Learned estimates of DFT results for materials that may not exist (not calculations)

- monoclinic Na₂Fe₄CuP₃O₁₅ in No. 15: ML-r²SCAN shear modulus μ 52 GPa